Estimated by a model fitted to DFT

We ran ML-HSE06 on Ba on Hf's site next to interstitial Cu in HfO2 in Pca21 and found that its association energy ((Ba_Hf-Cuᵢ)⁻ formed from Ba_Hf²⁻ + Cuᵢ⁺, > 0 is attractive) is 0.66 eV.
When a Sn–Ca defect pair (Sn_Si–Ca_Si) in 4H-silicon carbide is calculated with ML-predicted HSE06, the association energy (neutral defects, > 0 is attractive) is 0.02 eV.